Neural-network predictions for possibly hypothetical materials (not calculations):

[ML-r2SCAN] LaFeCaN in P4/nmm, #129: G = 27.4 GPa
[ML-r²SCAN+rVV10] Pd4Rh in I4/m, #87: G = 74 GPa
[ML-r²SCAN+U] Bi4Pr2Ba2S11 in P2/m, #10: G = 25.4 GPa
[ML-r2SCAN] ZnBaOTe in F222, #22: G = 20.8 GPa
[ML-r2SCAN] In7Ir in P-6m2: G = 15.5 GPa
[ML-r2SCAN] NpRe2Ge3W6C8 in R3m: G = 161 GPa
[ML-r²SCAN+D4] Pt3Bi5O in P31m: G = 19.1 GPa
[ML-r2SCAN] AuPd2Co2In6ZnSc6 in Cm, #8: G = 42.8 GPa
[ML-r²SCAN+rVV10] Rb8Sb2Se in Immm, #71: G = 7.1 GPa
[ML-r2SCAN] K3Rb9F4 in Fm-3m: G = 4.19 GPa
[ML-r2SCAN] ZnAl5Mg4Hf2 in P63/mmc, #194: G = 54 GPa
[ML-r²SCAN+rVV10] C14H15BrINO2 in P-1: G = 5.0 GPa
[ML-r2SCAN] Y2PtCu3Al4 in R-3m: G = 50 GPa
[ML-r2SCAN] Rh21Co13Zn10Al14 in P-3m1, #164: G = 96 GPa
[ML-r2SCAN] NdLaSrTe4 in Pnma, #62: G = 19.7 GPa
[ML-r2SCAN] ZnHf2As in P21/m, #11: G = 82 GPa
[ML-r²SCAN+U] Cr2Ga6Si3P2O16 in I-4m2: G = 65 GPa
[ML-r2SCAN] Pr3CoB7Os3Ru9 in C2, #5: G = 97 GPa
[ML-r2SCAN] Ag4Na2Cs6As3P in P-1, #2: G = 7.6 GPa
[ML-r²SCAN+rVV10] Pb12InYS24 in Aea2, #41: G = 19.2 GPa
[ML-r2SCAN] La3Pd2Zn9 in Immm: G = 26.8 GPa
[ML-r2SCAN] CaTi4Rh5 in P4/mmm: G = 49 GPa
[ML-r²SCAN+U] Ta3MgO8 in C2/m, #12: G = 87 GPa
[ML-r2SCAN] IrRuAlO6 in P-31c, #163: G = 122 GPa